Predictions of a model fitted to DFT for known or invented materials

1. In0.25Al0.75P/Al0.6875Ga0.3125As on GaAs0.375P0.625(001): ML-HSE06 + SOC (remark: this method failed a lab check) valence-band offset (In0.25Al0.75P minus Al0.6875Ga0.3125As) -0.63 eV
2. CdSe (110) (F-43m) with a ZrSi2 (021) (Cmcm) overlayer: ML-r²SCAN+rVV10 with HSE06 band edges (remark: this method failed a lab check) φBn -0.29 eV
3. MoIr/InGaAs2 (110) metal-semiconductor junction: ML-r2SCAN interfacial energy γ 1.22 J m⁻²
4. TiRh2 [Pnma], Rh and Ti on each other's sites, charge: 0: ML-r2SCAN energy cost of swapping two nearby atoms 1.84 eV
5. melt-quenched amorphous Hf0.41Zr0.36Ti0.23O0.878N0.748: ML-r²SCAN+rVV10 (remark: a learned potential made the glass) modulus of elasticity in tension 157 GPa
6. monoclinic BrCu4I3 [#6]: ML-r²SCAN+rVV10 hole effective mass mp* 0.91 m_e
7. trigonal CoCu2Mg2MnRh3Ti3 [#164]: ML-r2SCAN E_form -0.46 eV per atom
8. rhombohedral F4La2O(0001) surface [#166], from the bulk band edges: ML-r2SCAN E_vac − E_VBM 6.76 eV
9. SrPd2 (100) (Fd-3m)/BaNb2O6 (010) (C222_1) interface: ML-r²SCAN+rVV10 (remark: this method failed a lab check) interface separation energy 1.46 J m⁻²
10. Nb2B3 (010) (Cmcm)/NiSb (10-10) (P6_3/mmc) interface: ML-r²SCAN+rVV10 (remark: this method failed a lab check) interface separation energy 2.78 J m⁻²
11. orthorhombic AsS3Sb [#62], H interstitial defect (H_i): an ML model of the study of a defect (r²SCAN+rVV10, against HSE06's band edges) (remark: further charges may be stable) formation energy of the defect with the Fermi level at mid-gap, under growth conditions that favour it 0.79 eV
12. cubic B6Co12Ni10V [#225]: ML-r2SCAN bulk modulus 236 GPa